Machine-learning estimates, not calculations

## 4H-silicon carbide, nearest-neighbor B(C)–Liᵢ pair
surrogate HSE06 results
remark: shallow levels aren't counted
trap depth E_c − E_t (0/1+): 2.94 eV

## wurtzite aluminum nitride [No. 186], Tiᵢ migration, net charge 0
ML-estimated HSE06 results
migration barrier: 2.1 eV